Machine-learning estimates, not calculations

ML-r²SCAN+rVV10 run on Sr2Ge(001) covered by ZrGe2(010) (remark: this method failed a lab check: work of separation) finished: work of separation = 1.63 J/m²
ML-r²SCAN+rVV10 run on Ba3W2O9(01-12) covered by ZnTe(110) finished: work of separation = 0.5 J/m²
ML-r²SCAN+rVV10 run on P63/mmc Ta3AlC2(0001) on P63/mmc MoS2(0001) (remark: this method failed a lab check: work of separation) finished: work of separation = 2.16 J/m²
ML-r²SCAN+rVV10 run on Pt3Sn(111) on an YOF(0001) substrate (remark: this method failed a lab check: a work of adhesion's change between two substrates) finished: work of separation = 0.45 J/m²
ML-r²SCAN+rVV10 run on Li2S(111) covered by cubic C(111) finished: work of separation = 0.94 J/m²
ML-r²SCAN+rVV10 run on Fm-3m HfN(100) on I41/a SrZnF4(001) (remark: this method failed a lab check: work of separation) finished: work of separation = 1.81 J/m²
ML-r²SCAN+rVV10 run on Pm-3m Ti3AlN(110) on I-42d CuAlTe2(110) (remark: this method failed a lab check: work of separation) finished: work of separation = 2.74 J/m²
ML-r²SCAN+rVV10 run on cubic CdSe(100) covered by ErSb(100) (remark: this method failed a lab check: work of separation) finished: work of separation = 0.95 J/m²
ML-r²SCAN+rVV10 run on KCl(100) covered by DyH2(111) (remark: this method failed a lab check: work of separation) finished: work of separation = 0.25 J/m²
ML-r²SCAN+rVV10 run on Nb(111) covered by MoSi2(001) finished: work of separation = 4.54 J/m²
ML-r²SCAN+rVV10 run on YB2(11-20) covered by RhTe(10-10) finished: work of separation = 2.33 J/m²
ML-r²SCAN+rVV10 run on ThNi2(10-10) covered by Pt3Si(11-1) finished: work of separation = 3.97 J/m²
ML-r²SCAN+rVV10 run on Fm-3m PaAs(100) on Pnma NdBO3(011) (remark: this method failed a lab check: work of separation) finished: work of separation = 1.13 J/m²
ML-r²SCAN+rVV10 run on Bi2OS2(001) covered by CoB(110) (remark: this method failed a lab check: work of separation) finished: work of separation = 1.2 J/m²
ML-r²SCAN+rVV10 run on Fd-3m SrPd2(100) on F-43m ZnS(110) (remark: this method failed a lab check: work of separation) finished: work of separation = 1.31 J/m²
ML-r²SCAN+rVV10 run on ScPt(110) covered by Nb2C(100) finished: work of separation = 2.71 J/m²